HgSbP (space group R3m, rhombohedral) by ML-r²SCAN+rVV10 => formation enthalpy with spin-orbit coupling 0.11 eV atom⁻¹
CuRh2Sr2 (space group Immm, orthorhombic) by ML-r2SCAN meta-GGA => formation enthalpy with spin-orbit coupling -0.24 eV atom⁻¹
Mg6Pd5Bi (space group Immm) by ML-r2SCAN meta-GGA => formation enthalpy with spin-orbit coupling -0.55 eV atom⁻¹
Ca2In5GaIr5Pb (space group P4/mmm) by ML-r2SCAN meta-GGA => formation enthalpy with spin-orbit coupling -0.33 eV atom⁻¹
InTlK2Cl6 (space group P-3m1, trigonal) by ML-r²SCAN+rVV10 => formation enthalpy with spin-orbit coupling -1.74 eV atom⁻¹
Ir4CaB4 (space group P4_2/n, tetragonal) by ML-r2SCAN meta-GGA => formation enthalpy with spin-orbit coupling -0.52 eV atom⁻¹
ZnCuK2F6 (space group R3, rhombohedral) by ML-r²SCAN+U => formation enthalpy with spin-orbit coupling -2.61 eV atom⁻¹
Y4SnSe4 (space group C2/m) by ML-r²SCAN+rVV10 => formation enthalpy with spin-orbit coupling -1.88 eV atom⁻¹
Ca3TaAlNi2 (space group Imm2) by ML-r2SCAN meta-GGA => formation enthalpy with spin-orbit coupling -0.13 eV atom⁻¹
Ni3CaSi2 (space group P6/mmm, hexagonal) by ML-r2SCAN meta-GGA => formation enthalpy with spin-orbit coupling -0.57 eV atom⁻¹
Bi2CaO4 (space group I4_1/a, tetragonal) by ML-r2SCAN meta-GGA => formation enthalpy with spin-orbit coupling -1.71 eV atom⁻¹
UMnRbSe3 (space group Cmcm, orthorhombic) by ML-r²SCAN+rVV10 => formation enthalpy with spin-orbit coupling -1.39 eV atom⁻¹
Fe6Co12Cu15PdAu3 (space group Amm2) by ML-r2SCAN meta-GGA => formation enthalpy with spin-orbit coupling 0.04 eV atom⁻¹
ZnGa4Mg5 (space group P4/mmm, tetragonal) by ML-r2SCAN meta-GGA => formation enthalpy with spin-orbit coupling -0.11 eV atom⁻¹
SnInIrBa (space group R3m, rhombohedral) by ML-r2SCAN meta-GGA => formation enthalpy with spin-orbit coupling -0.48 eV atom⁻¹
Y2RhIrGe4 (space group Amm2) by ML-r2SCAN meta-GGA => formation enthalpy with spin-orbit coupling -0.82 eV atom⁻¹